These notes report only estimates from a machine-learned model of what the named methods would give, not calculations or measurements. Some random noise has been added.

Going by surrogate hybrid DFT (HSE06), the trap binding energy (last interstitial only, all species neutral, positive if trapped) for the defect in silicon-I made by adding the Fe_i defect to the Al3V cluster should be 2.5 eV.
Note that the surrogate hybrid DFT (HSE06) complex binding energy for neutral defects (positive = bound) for the Hf–Cu complex (Hf<sub>i</sub>–Cu<sub>i</sub>) in zincblende AlAs (#216) is 0.5 eV.
Question: For the iridium(111)/baddeleyite-structured zirconia(111) interface with 3.0 atoms/nm² of silicon (remark: not checked against measurements), what is the relaxed separation energy per unit area in surrogate DFT (r2SCAN)? Answer: 0.52 J m-2.
The table lists the surrogate r²SCAN+rVV10 relaxed work of separation (cost per unit area of detaching the film, with the impurity on the more favourable face) for the nickel(001)/corundum-structured alumina(11-20) interface with fluorine at an areal density of 4.2 nm^-2 (remark: this method failed a lab check: a work of adhesion's change between two substrates) as 2.0 J m-2.
As for bismuth(0001) in contact with dimolybdenum nitride (100) across an interface containing 13.4 chlorine atoms per square nanometre (remark: not checked against measurements), the relaxed work of separation (cost per unit area of detaching the film, with the impurity on the more favourable face) with surrogate DFT (r2SCAN) comes out at 0.91 J m-2.
Modelling the Pt3Si/germanium(111) heterointerface hosting zinc at an interstitial site (remark: an idealized interface) with surrogate DFT (r2SCAN), one finds that the interfacial dopant segregation energy is -2.5 eV.
